Machine-learning estimates, not calculations

crystal	theory	remark	work of separation [J/m²]
film of tetragonal MoO₂(101) on body-centered tetragonal In(110)	ML-predicted r2SCAN+rVV10	-	1.14
P63/mmc Ru(0001) on Im-3m Li(111)	ML-predicted r2SCAN+rVV10	-	2.44
film of AuCu3-type TmIn₃(111) on orthorhombic Zr₂Se(010)	ML-predicted r2SCAN+rVV10	-	2.07
film of orthorhombic Pd₃Te₂(010) on cubic Ni₃Ge(100)	ML-predicted r2SCAN+rVV10	-	3.2
Ca(001) on MgAl2O4(001) (spinel structure)	ML-predicted r2SCAN+rVV10	this method failed a lab check: a work of adhesion's change between two substrates	0.6
P63/mmc Mo2GaC(10-12) on P21/m Pt6Si5(001)	ML-predicted r2SCAN+rVV10	-	3.11
film of hexagonal LaZn₅(112̄1) on cubic MgPd(110)	ML-predicted r2SCAN+rVV10	-	2.2
film of face-centered cubic Ni(110) on monoclinic TaSe₃(102̄)	ML-predicted r2SCAN+rVV10	-	2.28
film of β′-TaRu(110) on hexagonal V₂AlC(0001)	ML-predicted r2SCAN+rVV10	-	5.28
film of rhombohedral Ni₃Se₂(101̄1) on tetragonal Sr₄As₂O(001)	ML-predicted r2SCAN+rVV10	this method failed a lab check: work of separation	0.8
film of hexagonal Re(101̄0) on orthorhombic KAs(001)	ML-predicted r2SCAN+rVV10	this method failed a lab check: work of separation	0.88
film of rhombohedral GaF₃(101̄4) on rhombohedral AlF₃(011̄2)	ML-predicted r2SCAN+rVV10	-	1.3
film of tetragonal Pd₄S(100) on cubic HfC(100)	ML-predicted r2SCAN+rVV10	-	2.93
Pnnm Zr2Se(010) on Pna21 ZnCl2(100)	ML-predicted r2SCAN+rVV10	this method failed a lab check: work of separation	1.61
Fm-3m Ca(110) on R-3c AlF3(10-14)	ML-predicted r2SCAN+rVV10	this method failed a lab check: work of separation	0.95
film of cubic TiRu(100) on fcc Pb(100)	ML-predicted r2SCAN+rVV10	-	2.84
film of cubic InP(100) on cubic C(100)	ML-predicted r2SCAN+rVV10	-	3.73
film of orthorhombic IrSi(101) on trigonal IrGe₄(0001)	ML-predicted r2SCAN+rVV10	-	2.49
Imm2 Cu2SnTe3(121) on P-3m1 CaMg2Sb2(10-11)	ML-predicted r2SCAN+rVV10	this method failed a lab check: work of separation	0.59
film of orthorhombic TiSi(110) on rock-salt KH(100)	ML-predicted r2SCAN+rVV10	this method failed a lab check: work of separation	0.95
film of rhombohedral Bi₃Se₄(0001) on orthorhombic FeAl₆(001)	ML-predicted r2SCAN+rVV10	-	1.5
film of tetragonal BiOBr(001) on tetragonal SrHCl(001)	ML-predicted r2SCAN+rVV10	-	0.49
film of cubic SrMg(110) on body-centered tetragonal In(101)	ML-predicted r2SCAN+rVV10	-	1.42
Fm-3m Co(110) on I4/mcm Cr5B3(112)	ML-predicted r2SCAN+rVV10	-	4.42
film of cubic Laves phase NdPt₂(110) on hexagonal ZrB₂(101̄1)	ML-predicted r2SCAN+rVV10	-	3.33
film of hexagonal Ru(101̄0) on cubic HfB₁₂(100)	ML-predicted r2SCAN+rVV10	-	5.05
film of cubic Mo₃Ga(111) on bcc Mo(111)	ML-predicted r2SCAN+rVV10	-	5.02
Fd-3m TiW(111) [bcc (111)] on Pm-3m AuZn(111)	ML-predicted r2SCAN+rVV10	-	4.27
NbB(010)–AgMg(110) interface	ML-predicted r2SCAN+rVV10	this method has passed no lab check, and failed one on pairs that react	2.61
film of monoclinic Pt₆Si₅(001) on cubic AlSb(110)	ML-predicted r2SCAN+rVV10	this method failed a lab check: work of separation	1.87
film of CrB-type TaB(010) on perovskite LaLuO₃(100)	ML-predicted r2SCAN+rVV10	this method failed a lab check: work of separation	2.77
film of orthorhombic MoP₂(010) on tetragonal Hf₂Si(211)	ML-predicted r2SCAN+rVV10	-	3.05